Estimates, from a fitted model

Columns: ML-estimated forbidden gap [eV]; ML-estimated highest phonon frequency [cm⁻¹]
LaO8RbTe3 3.59 765
EuGeLi2Se4 2.21 341
Bi0.96Dy0.04VO4 2.60 913
NaLi0.25Ag0.75Te 1.55 257
Cu2MgMoO6 2.42 918
V0.8Fe0.2O2 1.17 920
CaTi2H2O4.2S1.8 2.46 2037
hexagonal Mo0.7W0.3Se2 (P63/mmc) 1.53 351